1. Sb₂(SeO₃)₂(SeO₄) [C2/c], (110) surface: ML-DFT-r2SCAN specific surface energy 0.22 J m⁻²
2. monolayer GeSe contacted by Mo (111): ML-r2SCAN+rVV10 with HSE06 band edges (remark: this method failed a lab check) electron injection barrier 1.04 eV
3. Si/In0.6875Al0.3125As on Si(001): ML-HSE06+SOC (remark: this method failed a lab check) hole barrier from the first layer into the second layer -0.55 eV
4. ScRe₂Ge₆W₂ [Amm2], (001) surface: an ML model of the study of adsorption in HSE06+D4 (starting from r2SCAN's structures) ΔE_ads of H (HSE06-D4) -0.66 eV
5. CuMgPdF₆ [P4₂nm], (100) surface: ML-DFT-r2SCAN specific surface energy 0.65 J m⁻²
6. YBiO₃ [P6₃cm], bismuth-on-yttrium antisite (BiY): ML-r2SCAN with HSE06 band edges (remark: further charges may be stable) donor level (+1/0) above E_v 0.90 eV
7. AlRhF₆ [Fm3̄m], (110) surface: ML-DFT-r2SCAN E_vac − E_VBM 8.24 eV
8. monolayer BiOCl contacted by Pd (110): ML-r2SCAN+rVV10 with HSE06 band edges (remark: this method failed a lab check) electron injection barrier 0.01 eV
9. Ga₂Te₃ (gallium sesquitelluride) [Imm2], silicon-on-gallium substitution (SiGa): ML-r2SCAN with HSE06 band edges (remark: further charges may be stable) acceptor level (0/-1) above E_v 0.92 eV
10. BaScAgTe3 [Cmcm], (001) surface: ML-r2SCAN+rVV10 specific surface energy 0.57 J m⁻²
11. TcAs₃Pd₉ [Cmcm]: ML-r2SCAN, quasi-harmonic to first order direction-averaged linear expansion coefficient α_L(300 K) computed with the r2SCAN functional 12.2 ppm/°C
12. Hf₃Ti₆Sn₂C₆P₄ [P1]: ML-DFT-r2SCAN formation energy -0.95 eV/atom
13. Sb₄Cl₁₃F₇ [P1], (1̄23) surface, from the bulk band edges: ML-DFT-r2SCAN E_vac − E_VBM 8.53 eV
14. InAlO2 [Pna21]: ML-DFT-r2SCAN incompressibility 56 GPa
15. YMoLi4 [Pbam], (211) surface: ML-RPBE adsorption energy of OH calculated with the RPBE functional -2.10 eV
16. YIr on AlN(10-10): ML-r2SCAN with HSE06 band edges (remark: this method failed a lab check) electron injection barrier 2.58 eV
17. crystalline Ta3Ti on amorphous HfO2: ML-DFT-r2SCAN (remark: a learned potential made the glass; this method failed a lab check) gate electrode EWF 3.72 eV
18. Ti₂MnSb₃ [P6₃/mmc]: ML-DFT-r2SCAN incompressibility 76 GPa
19. Ba2CaAl6Ge6O24 [P21], Al on Ge's site, in the growth that favours it most: ML-r2SCAN with HSE06 band edges (remark: further charges may be stable) energy of defect formation with the Fermi level at the gap centre 0.63 eV
20. amorphous As54Ge20Ti26: ML-r2SCAN+rVV10 (remark: a learned potential made the glass) modulus of elasticity 67 GPa
21. C₁₂H₁₄CdN₄O₇S [Cc]: ML-r2SCAN+rVV10 effective mass of electrons 10.0 m_e
22. NiSi₂/ZnTe (001) Schottky contact: ML-DFT-r2SCAN interfacial energy γ 0.98 J m⁻²
23. C₇H₁₂N₆ [P1̄]: ML-r2SCAN+rVV10 effective mass of electrons 5.5 m_e
24. SrMoO₃ (strontium molybdenum trioxide) [P2₁/m], missing oxygen atom (VO), in the growth that favours it most: ML-r2SCAN with HSE06 band edges (remark: further charges may be stable) energy of defect formation with the Fermi level at the gap centre 1.15 eV
25. LiAlTe [Cmcm], (010) surface: ML-DFT-r2SCAN E_vac − E_VBM 3.59 eV
26. MgSc₂S₄ (magnesium scandium sulfide) [Imma], temperature: 300: ML-DFT-r2SCAN isotropic average of the lattice thermal conductivity tensor at 300 K without isotopic disorder (phonon Boltzmann equation, r2SCAN meta-GGA) 9.7 W/(m·K)
27. Yb₉Ni₃P₁₆Rh₃W [Pm3̄m]: ML-DFT-r2SCAN resistivity ρ at 300 K 65 μΩ cm
28. BaHf0.25Ti0.75O3/K0.5Na0.5Ta0.25Nb0.75O3 on KSbO3(001): an ML model of a dielectric-dependent hybrid+SOC (remark: this method failed a lab check) hole barrier from the first layer into the second layer 0.00 eV
29. AgCu₂Ga₂ [I4/mmm], (112) surface: ML-DFT-r2SCAN H adsorption energy (r2SCAN) -0.02 eV
30. Mn₄V₂Te₆PtO₆ [Pnnm]: ML-r2SCAN+U (remark: without LO-TO splitting) top zone-centre optical mode 690 cm-1
31. amorphous Si64W36 oxynitride with 42% N: ML-DFT-r2SCAN (remark: a learned potential made the glass) DC dielectric constant 8.9
32. TiO2 [P-1], (101) surface: ML-r2SCAN+rVV10 E_vac − E_VBM 7.78 eV